Machine-learning estimates, not calculations

CuAu-I ordered InGaAs2 in P-4m2, F on As's site next to interstitial Ni, an ordered alloy | ML-HSE06 | pairing energy for Fermi energy at the valence band edge (energy released on pairing) 0.17 eV
wurtzite aluminum nitride in P63mc, hexagonal, vacancy–carbon complex (V_N–C_i) | surrogate HSE06 | pairing energy for V_N (q = +1) + C_i (q = 0) → (V_N-C_i) (q = +1) (energy released on pairing) 2.42 eV
HfZrO4 (HZO) in Pc, monoclinic, titanium–sodium complex (Ti_Hf–Na_i), an ordered alloy | ML-HSE06 | pairing energy for Fermi energy at mid-gap (energy released on pairing) 0.35 eV
wurtzite gallium nitride, indium–vacancy complex (InGa–VN) | ML-estimated HSE06 | pairing energy for In_Ga (q = 0) + V_N (q = 0) → (In_Ga-V_N) (q = 0) (energy released on pairing) 0.75 eV
tetragonal tin monoxide, chlorine–antimony complex (ClO–SbSn) | ML-predicted HSE06 | pairing energy for Fermi energy at the valence band edge (energy released on pairing) -0.38 eV
zinc-blende boron arsenide, tin–copper complex (Sn_B–Cu_i) | estimated HSE06 | pairing energy for neutral pair from neutral constituents (energy released on pairing) 0.88 eV
α-alumina in R-3c, rhombohedral, carbon–vacancy complex (CO–VAl) | ML-estimated HSE06 | pairing energy for C_O (q = 0) + V_Al (q = -3) → (C_O-V_Al) (q = -3) (energy released on pairing) 0.4 eV
hexagonal La2O3 in P-3m1, P on O's site next to Zr on La's site | ML-predicted HSE06 | pairing energy for P_O (q = +1) + Zr_La (q = +1) → (P_O-Zr_La) (q = +2) (energy released on pairing) 0.8 eV